Estimated by a model fitted to DFT

bixbyite In2O3 (Ia-3), interstitial Cu next to interstitial K / ML-HSE / E_bind (energy released on pairing) for neutral pair from neutral constituents -0.14 eV
YF3 (Pnma), Co migration by the interstitial mechanism, orthorhombic, charge 0 / ML-predicted r²SCAN / migration barrier 0.72 eV
garnet Al5Y3O12, chlorine hopping between interstitial positions, +3 charge state / ML-predicted HSE / migration barrier 1.63 eV
C (Fd-3m), S on C's site next to interstitial Fe / surrogate HSE / E_bind (energy released on pairing) for S(C)^{×} + Fe(i)′ → (S(C)–Fe(i))′ 2.85 eV
h-BN, Al(B)–Ti(B) center / ML-estimated HSE / E_bind (energy released on pairing) for Fermi level in the middle of the gap 0.29 eV
zincblende InP (F-43m), B(In)–Mg(In) center / ML-estimated HSE / E_bind (energy released on pairing) for B(In)^{×} + Mg(In)′ → (B(In)–Mg(In))′ 0.02 eV
zinc-blende AlAs (F-43m), Sc on Al's site next to interstitial H / ML-estimated HSE / E_bind (energy released on pairing) for neutral pair from neutral constituents 0.23 eV
monoclinic HfO2 (P21/c), Ca on Hf's site next to I on O's site / ML-HSE / E_bind (energy released on pairing) for Ca(Hf)^{×} + I(O)^{•••} → (Ca(Hf)–I(O))^{•••} 2.36 eV
w-AlN, I(N)–Mn(Al) center / ML-HSE / E_bind (energy released on pairing) for I(N)^{•} + Mn(Al)′ → (I(N)–Mn(Al))^{×} 1.55 eV
monoclinic ordered Hf0.5Zr0.5O2 (Pc), Si(Hf)–K(i) center, an ordered alloy / surrogate HSE / E_bind (energy released on pairing) for Si(Hf)′ + K(i)^{•} → (Si(Hf)–K(i))^{×} 0.89 eV
monoclinic Ga2O3, V(O)–Ga(i) center / ML-HSE / E_bind (energy released on pairing) for V(O)^{••} + Ga(i)^{•••} → (V(O)–Ga(i))^{•••••} -1.46 eV
diamond cubic Si (Fd-3m), Ag(Si)–V(Si) center / ML-predicted HSE (remark: shallow levels aren't counted) / acceptor ionization energy (0/-) 0.41 eV